A fitted model's guesses.

Task: estimate the ML-HSE06 hybrid DFT result for Ga10Bi8Se2S25 (P21/c).
Answer: electronic dielectric constant 7.3

Q: What does ML-r2SCAN meta-GGA give for holmium niobate (HoNbO$_{4}$) (P2/c)?
A: The r2SCAN electronic dielectric constant is 4.6.

Task: estimate the ML-r2SCAN meta-GGA result for Zn$_{2}$H$_{27}$C$_{23}$S$_{3}$N$_{5}$O$_{7}$ (P$\bar{1}$).
Answer: electronic dielectric constant 2.9

Q: What does ML-HSE06 hybrid DFT give for CsNaF2 (C2/c)?
A: The electronic dielectric constant is 2.1.

Q: What does ML-HSE06 hybrid DFT give for Be1 F12 Hg1 Li4 Zr1 (P$\bar{1}$)?
A: The electronic dielectric constant is 2.1.

Task: estimate the ML-r2SCAN and r2SCAN+rVV10 result for Cs2 Po3 Pt1 Sn3 Te2 (P1).
Answer: electronic dielectric constant 11

Task: estimate the ML-HSE06 hybrid DFT result for F2 Sr2 Te1 (I4/mmm).
Answer: electronic dielectric constant 4.1

Task: estimate the ML-PBEsol+U result for Cs4Zn2Ag2OF11 (Pm).
Answer: electronic dielectric constant 3.9

Q: What does ML-HSE06 hybrid DFT give for Gd1 O6 Sc3 (Ia$\bar{3}$)?
A: The electronic dielectric constant is 3.9.

Task: estimate the ML-r2SCAN+U result for W7PoO24 (P-1).
Answer: electronic dielectric constant 6.0

Q: What does ML-r2SCAN+U and HSE06 give for Mn2 Ni3 O8 (Cmce)?
A: The electronic dielectric constant is 6.1.

Q: What does ML-r2SCAN+U and HSE06 give for Cu4V3O8 (R3)?
A: The electronic dielectric constant is 7.8.

Task: estimate the ML-HSE06 hybrid DFT result for F6 Fe1 La1 (R$\bar{3}$).
Answer: electronic dielectric constant 2.3

Task: estimate the ML-HSE06 hybrid DFT result for Ba2 C6 N6 O6 Zn1 (R$\bar{3}$).
Answer: electronic dielectric constant 3.2

Q: What does ML-r2SCAN meta-GGA give for Cs1 Li1 Na1 Sb1 (P$\bar{3}$m1)?
A: The electronic dielectric constant is 6.2.

Q: What does ML-r2SCAN meta-GGA give for K3ZnB5O10 (R-3)?
A: The r2SCAN electronic dielectric constant is 2.5.

Task: estimate the ML-HSE06 hybrid DFT result for AuPF6 (Fm-3m).
Answer: electronic dielectric constant 2.0

Q: What does ML-HSE06, on the structure from r2SCANh give for Sr2GeO4 (Pnma)?
A: The optical dielectric constant ε$_{∞}$ calculated with HSE06 is 2.9.

Q: What does ML-r2SCAN meta-GGA give for AlCr8Ga3Ag4O32 (P21/m)?
A: The electronic dielectric constant is 4.6.

Q: What does ML-r2SCAN meta-GGA give for Hf1 Mg2 O6 Si1 (R3)?
A: The electronic dielectric constant is 3.6.

Task: estimate the ML-r2SCAN meta-GGA result for BaWN3 (P1).
Answer: r2SCAN electronic dielectric constant 7.4

Q: What does ML-r2SCAN and r2SCAN+rVV10 give for C16H11NOS (Cc)?
A: The electronic dielectric constant is 3.3.

Task: estimate the ML-HSE06 hybrid DFT result for Cu1 Gd4 O8 Zn1 (C2/m).
Answer: electronic dielectric constant 4.2

Q: What does ML-r2SCAN meta-GGA give for calcium metatantalate (CaTa$_{2}$O$_{6}$) (P$\bar{3}$1m)?
A: The electronic dielectric constant is 3.9.

Task: estimate the ML-r2SCAN meta-GGA result for Be1 Hg1 Se2 (I$\bar{4}$2d).
Answer: r2SCAN electronic dielectric constant 7.9

Q: What does ML-r2SCAN meta-GGA give for Cs2 Li1 O4 V1 (I$\bar{4}$)?
A: The r2SCAN electronic dielectric constant is 3.0.

Task: estimate the ML-r2SCAN and r2SCAN+rVV10 result for Be1 Mg1 S3 Zn1 (R3m).
Answer: electronic dielectric constant 4.7

Task: estimate the ML-r2SCAN meta-GGA result for Bi2MoO6 (Cmce).
Answer: r2SCAN electronic dielectric constant 8

Q: What does ML-HSE06 hybrid DFT give for thallium hexachloroplatinate (Fm$\bar{3}$m)?
A: The electronic dielectric constant is 4.2.

Q: What does ML-HSE06 hybrid DFT give for Al1 Cu3 Li1 O6 Sb1 (P312)?
A: The electronic dielectric constant is 4.3.

Q: What does ML-r2SCAN meta-GGA give for Na6 Nb1 O12 Sb1 Sr4 (F222)?
A: The r2SCAN electronic dielectric constant is 3.3.

Task: estimate the ML-r2SCAN meta-GGA result for Al1 B23 Si5 (P1).
Answer: electronic dielectric constant 10